formula, space group, theory, K/G
Ra2Nb2O7, Cmc21, ML-r²SCAN, 1.84